{"formula": "HfAl3", "sg": "I4/mmm", "case": "Al and Hf on each other's sites, charge: 0", "xc": "ML-r²SCAN", "total energy change on exchanging the positions of two nearby atoms [eV]": 2.64}
{"formula": "amorphous Al50Mg34W16 oxide", "xc": "ML-r²SCAN+rVV10", "remark": "a learned potential made the glass", "gravimetric density [g/cm³]": 4.13}